The following values are all machine-learning estimates of the named functional's results, rather than calculations or measurements. Some random noise has been added.

Turning to Nb on Ge's site next to Y on Ge's site in zinc-blende SiGe (F-43m, an ordered alloy), the surrogate hybrid DFT (HSE06) Eb (energy cost of separating the pair) for neutral pair from neutral constituents amounts to about 2.1 eV.
Surrogate hybrid DFT (HSE06) predicts the incremental interstitial binding energy for the defect in diamond-cubic Ge made by adding interstitial chromium to the In3V cluster (remark: all defects neutral) to be about 2.3 eV.
At the surrogate hybrid DFT (HSE06) level, the binding energy Eb for neutral defects (positive means attraction) for a defect pair of Ru replacing Ge and Cr in an interstitial position in zinc blende SiGe (alloy with ordered site occupancy) is 1.5 eV.
Next is a complex of one vacancy and one Sb and two Si on adjoining lattice sites in α-Ge, where surrogate hybrid DFT (HSE06) puts the total binding energy (fully separated minus clustered, neutral charge states throughout) at 1.8 eV.
The surrogate hybrid DFT (HSE06) prediction for the trapping energy (energy released when the neutral cluster binds one more neutral interstitial) of titanium at an interstitial site bound to a cluster of one B substituted next to a vacancy in diamond cubic silicon (Fd-3m, no. 227) is 3.83 eV.
Applied to a Pd–S defect pair (Pd_Si–S_Si) in zincblende SiGe (an ordered alloy), surrogate hybrid DFT (HSE06) gives the binding energy (energy released on pairing) for neutral defects as 1.2 eV.
For the complex formed when the molybdenum interstitial joins the Se2V complex in α-Ge, surrogate hybrid DFT (HSE06) gives the sequential binding energy (energy with which the preformed neutral cluster holds one further neutral interstitial) as about 1.6 eV.
The binding energy (positive if they attract) (between neutral defects) that surrogate hybrid DFT (HSE06) assigns to La on the Si site adjacent to Li on the Si site in zincblende SiGe (an ordered alloy) is about 2.1 eV.
In surrogate hybrid DFT (HSE06), the E_bind (> 0 is attractive) for neutral pair from neutral constituents associated with a pair made of a Hf atom occupying a Si lattice site and Cu in an interstitial position (Hf_Si–Cuᵢ) in zincblende SiGe (F4̄3m, No. 216, an ordered alloy) is about 1.9 eV.
Note that the surrogate hybrid DFT (HSE06) capture energy (drop in energy on adding one neutral interstitial to the neutral cluster) for interstitial manganese held at the vacancy-centred In4V cluster in diamond cubic Si (Fd-3m) is 1.6 eV.
As for the zinc-nitrogen pair (Zn_Si–N_Si) in zinc-blende Si0.5Ge0.5 (F-43m, modeled as an ordered alloy), the binding energy (energy released on pairing) for neutral pair from neutral constituents with surrogate hybrid DFT (HSE06) comes out at 1.4 eV.
Here the association energy for neutral defects (> 0 is attractive) for Ag on Ge's site next to Mn on Ge's site in diamond-cubic Ge (Fd-3m) is given by surrogate hybrid DFT (HSE06) as 0.09 eV.
The surrogate hybrid DFT (HSE06) association energy (neutral pair from neutral constituents, positive means attraction) for the C_Ge–B_i pair in diamond-cubic germanium (Fd-3m, no. 227) is 2.73 eV.
The surrogate hybrid DFT (HSE06) result for the binding energy for neutral pair from neutral constituents (positive = bound) of Ba on Si's site next to In on Si's site in diamond cubic Si (Fd-3m) is 1.0 eV.
The binding energy (positive if they attract) (between neutral defects) for the hydrogen-molybdenum pair (H_Si–Moᵢ) in Si-I, according to surrogate hybrid DFT (HSE06), is about 2.40 eV.
